Machine-learning estimates, not calculations

diamond cubic Si, extra, interstitial lithium atom paired with a Ni_i interstitial by ML-predicted HSE06 => neutral binding energy 0.08 eV
monoclinic HfO2, nearest-neighbour pair of one C atom in place of a host O atom and As on the Hf sublattice by ML-estimated HSE06 (remark: shallow levels aren't counted) => +1/-1 charge-state transition energy above the VBM 2.98 eV
α-Al2O3, Sc_Al-Zn_Al pair by ML-predicted HSE06 => stabilization energy of the pair in Sc_Al(0) + Zn_Al(+1) → Sc_Al–Zn_Al(+1) 0.23 eV
4H-SiC, substitutional Al on the C site and Ge substituting for C side by side by ML-estimated HSE06 (remark: shallow levels aren't counted) => ε(+1/0) − E_V 1.16 eV
monoclinic ZrO2 in P21/c, substitutional As on the Zr site with a single O interstitial as its nearest neighbour by surrogate HSE06 (remark: shallow levels aren't counted) => +2/+1 ionization level above the VBM 0.92 eV